Surrogate-model predictions

| Formula | Space group | Case | Functional | Result |
|---|---|---|---|---|
| bixbyite indium sesquioxide | - | nearest-neighbor Ta_In–Cr_i pair | ML-estimated DFT-HSE06 | binding energy Eb for neutral pair from neutral constituents (> 0 is attractive) 0.31 eV |
| gallium(III) arsenide | - | nearest-neighbor Zn_Ga–Cr_i pair | surrogate DFT-HSE06 | binding energy Eb for Zn_Ga⁻ + Cr_i²⁺ → (Zn_Ga-Cr_i)⁺ (> 0 is attractive) 0.86 eV |
| monoclinic hafnium dioxide | - | nearest-neighbor C_O–Na_Hf pair | ML-estimated DFT-HSE06 | binding energy Eb for n-type limit, EF = Ec (> 0 is attractive) -2.05 eV |
| HfZrO4 | Pc | C on Zr's site next to In on Zr's site, an ordered alloy | surrogate DFT-HSE06 | binding energy Eb for C_Zr⁺ + In_Zr⁻ → (C_Zr-In_Zr)⁰ (> 0 is attractive) 0.51 eV |
| α-Al2O3 | R-3c | S on O's site next to interstitial N | estimated DFT-HSE06 | binding energy Eb for n-type limit, EF = Ec (> 0 is attractive) 0.08 eV |
| disilicon dinitride oxide | Cmc21 | nearest-neighbor N_O–Na_Si pair | surrogate DFT-HSE06 | binding energy Eb for neutral pair from neutral constituents (> 0 is attractive) 2.15 eV |
| elemental silicon | - | Pd at a substitutional site complexed with vanadium at a substitutional site | ML-estimated DFT-HSE06 | binding energy Eb for neutral pair from neutral constituents (> 0 is attractive) 1.08 eV |
| gallium(III) nitride | - | nearest-neighbor Br_N–Br_N pair | estimated DFT-HSE06 | binding energy Eb for n-type limit, EF = Ec (> 0 is attractive) 0.19 eV |
| 4H-carborundum | - | nearest-neighbor As_Si–Sc_C pair | ML-estimated DFT-HSE06 | binding energy Eb for As_Si⁺ + Sc_C²⁺ → (As_Si-Sc_C)³⁺ (> 0 is attractive) -0.17 eV |
| anatase titania | - | nearest-neighbor V_Ti–Cr_i pair | estimated DFT-HSE06 | binding energy Eb for V_Ti⁴⁻ + Cr_i³⁺ → (V_Ti-Cr_i)⁻ (> 0 is attractive) 3.01 eV |
| C | Fd-3m | Mg on C's site next to interstitial O | estimated DFT-HSE06 | binding energy Eb for Mg_C⁺ + O_i⁰ → (Mg_C-O_i)⁺ (> 0 is attractive) 3.89 eV |
| monoclinic gallia | - | nearest-neighbor In_Ga–Re_Ga pair | estimated DFT-HSE06 | binding energy Eb for EF = Ev + Eg/2 (> 0 is attractive) -0.01 eV |
| hexagonal lanthanum(III) oxide | P-3m1 | nearest-neighbor C_O–C_O pair | ML-estimated DFT-HSE06 | binding energy Eb for C_O⁻ + C_O⁰ → (C_O-C_O)⁻ (> 0 is attractive) 2.71 eV |
| diamond-cubic Ge | Fd-3m | Te on Ge's site next to interstitial Cr | estimated DFT-HSE06 | binding energy Eb for Te_Ge²⁺ + Cr_i⁰ → (Te_Ge-Cr_i)²⁺ (> 0 is attractive) 0.35 eV |
| rhombohedral lanthanum aluminum oxide | - | nearest-neighbor In_La–Na_Al pair | ML-estimated DFT-HSE06 | binding energy Eb for In_La⁰ + Na_Al²⁺ → (In_La-Na_Al)²⁺ (> 0 is attractive) 0.72 eV |
| 2H-molybdenum(IV) sulfide | - | nearest-neighbor Si_Mo–Y_Mo pair | ML-predicted DFT-HSE06 | binding energy Eb for neutral pair from neutral constituents (> 0 is attractive) 0.64 eV |
| BN | F-43m | Li on B's site next to P on B's site | estimated DFT-HSE06 | binding energy Eb for Li_B²⁻ + P_B⁰ → (Li_B-P_B)²⁻ (> 0 is attractive) 0.78 eV |
| gallium(III) phosphide | - | nearest-neighbor Hf_Ga–Zr_Ga pair | estimated DFT-HSE06 | binding energy Eb for Hf_Ga⁺ + Zr_Ga⁻ → (Hf_Ga-Zr_Ga)⁰ (> 0 is attractive) 0.6 eV |
| alpha-quartz SiO2 | P3221 | Fe on Si's site next to N on O's site | surrogate DFT-HSE06 | binding energy Eb for Fe_Si⁻ + N_O⁻ → (Fe_Si-N_O)²⁻ (> 0 is attractive) -1.48 eV |
| antiferrodistortive strontium titanium oxide | - | nearest-neighbor Ge_Ti–Sc_Ti pair | ML-predicted DFT-HSE06 | binding energy Eb for Ge_Ti⁰ + Sc_Ti⁻ → (Ge_Ti-Sc_Ti)⁻ (> 0 is attractive) -0.14 eV |
| beta-Si3N4 | P63/m | Sn on Si's site next to interstitial K | estimated DFT-HSE06 | binding energy Eb for neutral pair from neutral constituents (> 0 is attractive) 1.3 eV |
| cubic boron monoarsenide | - | nearest-neighbor In_B–W_B pair | ML-estimated DFT-HSE06 | binding energy Eb for In_B⁰ + W_B⁺ → (In_B-W_B)⁺ (> 0 is attractive) 0.09 eV |
| rutile stannic oxide | - | nearest-neighbor P_Sn–Sb_Sn pair | surrogate DFT-HSE06 | binding energy Eb for P_Sn⁺ + Sb_Sn⁺ → (P_Sn-Sb_Sn)²⁺ (> 0 is attractive) -0.23 eV |
| zirconium orthosilicate | I41/amd | nearest-neighbor Ca_Zr–Mo_Zr pair | ML-estimated DFT-HSE06 | binding energy Eb for Ca_Zr⁰ + Mo_Zr²⁺ → (Ca_Zr-Mo_Zr)²⁺ (> 0 is attractive) 0.15 eV |